ZrIr3(100) on top of AgCuS(010) / ML-r²SCAN+rVV10 with HSE06 band edges (remark: this method failed a lab check) / barrier height Φ_Bn 0.47 eV
Li2AgSb (F-43m) / ML-HSE06 / ion-clamped dielectric constant 14.4
stack of two GaNH3F3 monolayers / ML-r²SCAN+rVV10 (remark: this method failed a lab check) / reversible work of separation per unit interface area 0.538 J m-2
cadmium in platinum at 450 K / ML-r2SCAN / ΔG_seg (bulk → GB) -0.22 eV
Gd4Al3CrO12 (P2/m) / ML-r²SCAN, quasi-harmonic to first order / average linear CTE at 300 K (r2SCAN) 7.3 10⁻⁶/K
I4/mmm In(001) on Pnma SrCaGe(001) / ML-r²SCAN+rVV10 with HSE06 band edges (remark: this method failed a lab check) / barrier height Φ_Bn 0.51 eV
Zr4ZnGa3 (Imm2) / ML-r2SCAN / intrinsic resistivity at 300 K 44.9 μΩ-cm
(10-11) Na2Li3AuO4 surface (R-3m) / ML-r2SCAN / E_surf 0.66 J m-2
CuIn2AsSe2 (I-4m2) / ML-r²SCAN+rVV10 / hole effective mass m_h* 0.76 mₑ
C2/m BiS2(10-1) on P-3m1 AgScSe2(10-10) / ML-r²SCAN+rVV10 with HSE06 band edges / barrier height for holes going from BiS2 to AgScSe2 -0.75 eV
Ta6IrCu (Pm-3), (210) surface / ML-r2SCAN / E_surf 2.87 J m-2
NaAlO2 (R-3m), Na and Al on each other's sites, charge: 0 / ML-r2SCAN / formation energy of a close antisite pair 3.26 eV
Pd2RuF6 (C2/m) / ML-r²SCAN+rVV10 / conduction-band effective mass 4.5 mₑ
CdV2O6 (C2/m), Mo on V's site / ML-r²SCAN with HSE06 band edges (remark: further charges may be stable) / (1+/0) CTL above the VBM 2.86 eV
NaTl2Pb (I4/mmm) / ML-r2SCAN / Drude plasma energy ħΩ_p 6.30 eV
interface between crystalline W3Ni and amorphous ZrO2 / ML-r2SCAN (remark: a learned potential made the glass) / work of separation with slabs frozen at the interface geometry 3.15 J m-2
BaF2(111) deposited on YOF(0001), lattice match 3 / ML-r²SCAN+rVV10 (remark: this method failed a lab check) / work of separation (WoS) 0.71 J m-2
ScTaGe2O8 (I-4m2), T = 300 K / ML-r2SCAN / k_L (no isotope scattering) 11.0 W/(m K)
TaPt9Al2 (Pmmm) / ML-r2SCAN / Drude plasma energy ħΩ_p 2.92 eV
a-Ta12.9Te6.9Nb6.6Ti3.6O69.9 / ML-r²SCAN+rVV10 (remark: a learned potential made the glass) / modulus of elasticity 77 GPa
TaRu(101) deposited on Ba2ZnAs2(110) / ML-r²SCAN+rVV10 (remark: this method failed a lab check) / work of separation (WoS) 1.45 J m-2
(101) CdS2O3·2H2O surface (P21/c) / ML-PBEsol / ionization potential (IP) 6.41 eV
a-Te26.4Al8.3O65.3 / ML-r²SCAN+rVV10 (remark: a learned potential made the glass) / formation energy per atom (E_form) -1.52 eV atom⁻¹
interface between Os and amorphous ZrO2 / ML-r2SCAN (remark: a learned potential made the glass; this method failed a lab check) / EWF 4.48 eV